Neural-network predictions for possibly hypothetical materials

C2CeCu2Li (space group #10) | ML-r2SCAN | electrical resistivity times electron MFP 22.1 ×10⁻¹⁶ Ω m²
Ag5AuSe3 (space group #15) | ML-r2SCAN | electrical resistivity times electron MFP 524 ×10⁻¹⁶ Ω m²
Ge2NiPdSc (space group #119) | ML-r2SCAN | electrical resistivity times electron MFP 11.0 ×10⁻¹⁶ Ω m²
Fe2Sr3 (space group #64) | ML-r2SCAN | electrical resistivity times electron MFP 46.5 ×10⁻¹⁶ Ω m²
SrTa3Al2Zn6 (space group P2/c) | ML-r2SCAN | electrical resistivity times electron MFP 24.1 ×10⁻¹⁶ Ω m²
BaIn2Zn (space group #63) | ML-r2SCAN | electrical resistivity times electron MFP 22.6 ×10⁻¹⁶ Ω m²
As4GaLa2Rh3 (space group #115) | ML-r2SCAN | electrical resistivity times electron MFP 20.3 ×10⁻¹⁶ Ω m²
Ga3Ni12Pd11Sc3Zn (space group #99) | ML-r2SCAN | electrical resistivity times electron MFP 17.1 ×10⁻¹⁶ Ω m²
InMg3Pt (space group #59) | ML-r2SCAN | electrical resistivity times electron MFP 12.5 ×10⁻¹⁶ Ω m²
Nb4Re2Sb9SnTi2 (space group #166) | ML-r2SCAN | electrical resistivity times electron MFP 34.6 ×10⁻¹⁶ Ω m²
Nd3MnAl3 (space group C2/m) | ML-r2SCAN | electrical resistivity times electron MFP 39.7 ×10⁻¹⁶ Ω m²
AlGa3Nd6Se20Y18 (space group #12) | ML-r2SCAN | electrical resistivity times electron MFP 27.5 ×10⁻¹⁶ Ω m²
Ca3Ge3Mg2Pd8 (space group #12) | ML-r2SCAN | electrical resistivity times electron MFP 19.6 ×10⁻¹⁶ Ω m²
Ac9Ag2BaSn3Zr3 (space group #11) | ML-r2SCAN | electrical resistivity times electron MFP 46.5 ×10⁻¹⁶ Ω m²
PtAl2 (space group Pnnm) | ML-r2SCAN | electrical resistivity times electron MFP 11.7 ×10⁻¹⁶ Ω m²
V4AlPbC2 (space group P-6m2) | ML-r2SCAN | electrical resistivity times electron MFP 14.5 ×10⁻¹⁶ Ω m²